Surrogate-model predictions

surrogate r2SCAN+rVV10 run on cubic LaPt2(110)/α-SnWO4(010) interface (remark: this method failed a lab check: work of separation) finished: ideal work of separation = 2.1 J/m2